Estimates, from a fitted model

Columns: ML-estimated Debye temperature [K]; ML-estimated atomic volume [Å³ per atom]; ML-estimated formation enthalpy [eV/atom]; ML-estimated heat conductivity [W/(m K)]
In$_4$Si$_{20}$S 422 21 -0.03 6.2
Nb$_{0.84}$Ta$_{0.16}$ 259 18.1 -0.04 43.7
CuRh$_2$Se$_{3.23}$Te$_{0.77}$ (Fd$\bar{3}$m, No. 227) 194 19.8 -0.44 2.20
NaCa3Ru4O12 509 11.4 -1.94 2.83
LaC$_4$As$_{12}$ 251 21 0.13 4.32
Ca$_4$Er$_6$Ge$_6$I$_9$ 191 31 -1.34 1.04
Re$_2$P$_3$Ir$_3$ 351 13.8 -0.45 16.4
ScV$_2$ 276 17.2 -0.02 14.7
Re$_2$Hg$_2$O$_7$ 288 13.3 -1.29 3.10
W7B3 448 12.4 -0.22 33.9
CsVCl6 155 28 -1.44 0.76
Na$_2$Cu$_2$Ag$_2$P$_2$O$_9$ 354 12.0 -1.74 1.49
Re$_7$Ce$_3$ 177 19.1 -0.17 7.5
Cu$_3$Bi 221 15.8 0.06 39.6
TbSnPd$_4$ 242 17.5 -0.79 13.1
Ti(WO$_4$)$_2$ 336 16.6 -2.46 3.70
SbMo3P14 519 16.6 -0.30 7.8
Nb$_{1.49}$Os$_{0.51}$ 384 16.8 -0.27 31.9
Sc$_6$Te$_{5.95}$S$_{0.05}$ 265 25 -1.39 8.6
SrNi5 362 14.5 -0.09 35.6
Eu$_2$Si$_2$O$_7$ 429 13.0 -3.37 4.99
Hf$_2$Mn$_{0.19}$Ni$_{0.81}$ 198 18.3 -0.34 3.91
CeVP$_3$ 381 17.7 -1.05 3.40
V0.96Ta0.04 363 14.0 -0.06 23.8